Machine-learning estimates, not calculations

4H-SiC, Al on the Si sublattice directly beside Pd substituting for Si by estimated HSE06 (remark: shallow levels aren't counted) → thermodynamic +1/0 level above the valence band 0.08 eV
zircon-type HfSiO4, V_O vacancy paired with a Cl interstitial by ML-HSE06 (remark: shallow levels aren't counted) → transition level above valence band (-2/-3) 6.53 eV
MgO [Fm-3m], Ti on Mg's site next to interstitial Cu by ML-HSE06 (remark: shallow levels aren't counted) → transition level above valence band (+3/+2) 2.62 eV
hexagonal La2O3, 1NN complex of an extra Be atom between lattice sites with interstitial N by ML-HSE06 (remark: shallow levels aren't counted) → transition level above valence band (+4/+3) 1.58 eV
α-quartz SiO2, Sn_Si-V_O complex by ML-predicted HSE06 (remark: shallow levels aren't counted) → E(+2/0) − E_VBM 2.13 eV
wurtzite BeO, Ta_Be-V_Be complex by ML-HSE06 (remark: shallow levels aren't counted) → transition level for -2/-3 relative to the VBM 8.63 eV
monoclinic HfO2 [P21/c], single N interstitial immediately neighbouring the N-on-O substitution by surrogate HSE06 (remark: shallow levels aren't counted) → thermodynamic charge transition level (+2/+1) from the valence band 2.11 eV
zinc-blende ZnS, nickel at a zinc site next to substitutional rhenium on the zinc sublattice by surrogate HSE06 (remark: shallow levels aren't counted) → transition level for -1/-2 relative to the VBM 3.25 eV